Estimates for ideal, clean interfaces

Within ML-predicted r2SCAN+rVV10, the cubic YPd3(111)/cubic LaPb3(110) interface is found to have a W_sep of 2.16 J m-2.

Within ML-predicted r2SCAN+rVV10, C2/m Nb2Se(100) on Fm-3m Ac(111) is found to have a W_sep of 1.88 J m-2.

the monoclinic Nb6C5(110)/cubic LuMg(100) interface was studied in ML-predicted r2SCAN+rVV10, where its W_sep equals 3.55 J m-2.

Within ML-predicted r2SCAN+rVV10, the bcc Ta(110)/perovskite CaSnO3(010) interface (remark: this method failed a lab check: work of separation) is found to have a W_sep of 3.99 J m-2.

the C15 YPt2(100)/tetragonal NbAs(001) interface was studied in ML-predicted r2SCAN+rVV10, where its W_sep equals 3.51 J m-2.

the rhombohedral Ga2O3(10-11)/tetragonal BaTe3(100) interface was studied in ML-predicted r2SCAN+rVV10, where its W_sep equals 0.93 J m-2.

Within ML-predicted r2SCAN+rVV10, P-3m1 Sb2Te(0001) on Cmcm Al2TiO5(011) (remark: this method failed a lab check: work of separation) is found to have a W_sep of 0.2 J m-2.

the cubic Ir(111)/D022 NbGa3(001) interface was studied in ML-predicted r2SCAN+rVV10, where its W_sep equals 4.6 J m-2.

P-3m1 Zr5Te6(10-11) on P-6m2 MoP(0001) was studied in ML-predicted r2SCAN+rVV10, where its W_sep equals 2.4 J m-2.

Within ML-predicted r2SCAN+rVV10, R-3c InF3(01-12) on P3121 BaZnO2(0001) is found to have a W_sep of 1.63 J m-2.

Within ML-predicted r2SCAN+rVV10, the hexagonal Ta2GaC(0001)/cubic LaRh2(111) interface is found to have a W_sep of 3.55 J m-2.

Within ML-predicted r2SCAN+rVV10, the CsCl-type PrHg(110)/tetragonal BaWO4(001) interface (remark: this method failed a lab check: work of separation) is found to have a W_sep of 0.86 J m-2.

Within ML-predicted r2SCAN+rVV10, the tetragonal V8N(110)/zinc-blende AlSb(100) interface (remark: this method failed a lab check: work of separation) is found to have a W_sep of 2.98 J m-2.

Within ML-predicted r2SCAN+rVV10, the trigonal MgBe2N2(0001)/orthorhombic TlI(010) interface is found to have a W_sep of 0.33 J m-2.

the hexagonal V2AlC(0001)/α-V2C(110) interface was studied in ML-predicted r2SCAN+rVV10, where its W_sep equals 4.91 J m-2.

Within ML-predicted r2SCAN+rVV10, the L21 Co2FeAl(111)/half-Heusler LiZnN(110) interface (remark: this method failed a lab check: work of separation) is found to have a W_sep of 3.01 J m-2.